A fitted model's guesses for materials that may not exist

ML-r²SCAN+rVV10 with HSE06 band edges run on Fm-3m TiN(100) on Cmc21 Si2N2O(110) (remark: this method failed a lab check) finished: electron barrier = 3.66 eV
ML-r²SCAN+rVV10 with HSE06 band edges run on F-43m CuI(110) covered by Fm-3m Pb(111) (remark: this method failed a lab check) finished: electron barrier = 1.69 eV
ML-r²SCAN+rVV10 with HSE06 band edges run on P4_2/mnm TiO2(100) covered by P6_3/mmc AuSn(10-10) (remark: this method failed a lab check) finished: electron barrier = 0.41 eV
ML-r²SCAN+rVV10 with HSE06 band edges run on Fm-3m SrTe(100) covered by P6/mmm ThNi2(10-10) (remark: this method failed a lab check) finished: electron barrier = 0.70 eV
ML-r²SCAN+rVV10 with HSE06 band edges run on P-3m1 CaMg2N2(0001) covered by P6_3/mmc WB2(0001) (remark: this method failed a lab check) finished: electron barrier = 2.33 eV
ML-r²SCAN+rVV10 with HSE06 band edges run on R-3c AlF3(0001) covered by P6_3/m Ti3Se4(10-10), fit 2 (remark: this method failed a lab check) finished: electron barrier = 2.74 eV
ML-r²SCAN+rVV10 with HSE06 band edges run on I-42d AgAlTe2(101) covered by Im-3m Mo(111) (remark: this method failed a lab check) finished: electron barrier = 1.07 eV
ML-r²SCAN+rVV10 with HSE06 band edges run on Ibam V6Si5(010) on Pm-3m LaAlO3(100) (remark: this method failed a lab check) finished: electron barrier = 1.06 eV
ML-r²SCAN+rVV10 with HSE06 band edges run on I4/m Ti5Se4(110) on R-3 CaSnO3(0001) (remark: this method failed a lab check) finished: electron barrier = 0.65 eV
ML-r²SCAN+rVV10 with HSE06 band edges run on Cmcm Ta3N5(110) covered by Cmcm LaRh(001) (remark: this method failed a lab check) finished: electron barrier = 0.29 eV
ML-r²SCAN+rVV10 with HSE06 band edges run on P4_2/mnm FeGa3(111) covered by C2/c Cu6Sn5(100) (remark: this method failed a lab check) finished: electron barrier = 0.37 eV
ML-r²SCAN+rVV10 with HSE06 band edges run on I4_1/amd ThSiO4(100) covered by P4/mmm MnPt(110) (remark: this method failed a lab check) finished: electron barrier = 2.74 eV
ML-r²SCAN+rVV10 with HSE06 band edges run on I4_1/amd YPO4(110) covered by P-3m1 HfTe2(0001) (remark: this method failed a lab check) finished: electron barrier = 3.87 eV
ML-r²SCAN+rVV10 with HSE06 band edges run on R-3m TlSbTe2(0001) covered by Im-3m Fe(100) (remark: this method failed a lab check) finished: electron barrier = -0.25 eV
ML-r²SCAN+rVV10 with HSE06 band edges run on Pnna BiTaO4(010) covered by Cmcm CaAg(010) (remark: this method failed a lab check) finished: electron barrier = 0.62 eV
ML-r²SCAN+rVV10 with HSE06 band edges run on Pnma CaTiO3(010) covered by Pm-3n Nb3Te(110) (remark: this method failed a lab check) finished: electron barrier = 0.30 eV
ML-r²SCAN+rVV10 with HSE06 band edges run on Fddd TiSi2(111) on P63mc ZnO(10-10) (remark: this method failed a lab check) finished: electron barrier = -0.09 eV
ML-r²SCAN+rVV10 with HSE06 band edges run on P21/m HfTe3(001) on F-43m GaP(111)A, fit 2 (remark: this method failed a lab check) finished: electron barrier = 1.83 eV
ML-r²SCAN+rVV10 with HSE06 band edges run on R-3m B6P(01-12) covered by P4/mmm FeNi(100) (remark: this method failed a lab check) finished: electron barrier = 1.35 eV
ML-r²SCAN+rVV10 with HSE06 band edges run on P4/nmm AcOBr(001) covered by Cmc2_1 MoP2(010) (remark: this method failed a lab check) finished: electron barrier = 2.46 eV
ML-r²SCAN+rVV10 with HSE06 band edges run on Fm-3m CrN(100) covered by R3m NiS(10-11) (remark: this method failed a lab check) finished: electron barrier = 0.70 eV
ML-r²SCAN+rVV10 with HSE06 band edges run on Pnma Ni2Si(100) on Cmc21 Mg2PN3(100) (remark: this method failed a lab check) finished: electron barrier = 3.14 eV
ML-r²SCAN+rVV10 with HSE06 band edges run on P-4m2 HgCdTe2(001) [zincblende (100)] covered by Pm-3m BaNbO3(110) (remark: this method failed a lab check) finished: electron barrier = -0.59 eV
ML-r²SCAN+rVV10 with HSE06 band edges run on Pm-3m HfRu(110) on Pca21 ZrO2(210), fit 2 (remark: this method failed a lab check) finished: electron barrier = 1.24 eV
ML-r²SCAN+rVV10 with HSE06 band edges run on F-43m AlSb(110) covered by P2_1/m ZrTe3(001) (remark: this method failed a lab check) finished: electron barrier = 1.23 eV
ML-r²SCAN+rVV10 with HSE06 band edges run on R-3m Ba2PCl(10-14) covered by Pm-3n Cr3Si(100) (remark: this method failed a lab check) finished: electron barrier = 0.33 eV
ML-r²SCAN+rVV10 with HSE06 band edges run on Aea2 Si2CN4(100) covered by Immm Nb3B4(001) (remark: this method failed a lab check) finished: electron barrier = 2.89 eV
ML-r²SCAN+rVV10 with HSE06 band edges run on P21/m MoTe2(001) on P-4m2 AlInAs2(100) [zincblende (110)] (remark: this method failed a lab check) finished: electron barrier = 0.80 eV
ML-r²SCAN+rVV10 with HSE06 band edges run on R-3c NdAlO3(0001) covered by P6_3/mmc Tc(0001) (remark: this method failed a lab check; 4f levels left out) finished: electron barrier = 1.69 eV
ML-r²SCAN+rVV10 with HSE06 band edges run on P4_2/mnm MgF2(100) covered by Pa-3 CuS2(110), fit 2 (remark: this method failed a lab check) finished: electron barrier = 3.75 eV
ML-r²SCAN+rVV10 with HSE06 band edges run on Aea2 Si2CN4(100) covered by Pm-3m RuAl(100) (remark: this method failed a lab check) finished: electron barrier = 3.19 eV
ML-r²SCAN+rVV10 with HSE06 band edges run on Fm-3m BaSe(100) covered by Fm-3m Pt(110) (remark: this method failed a lab check) finished: electron barrier = 0.93 eV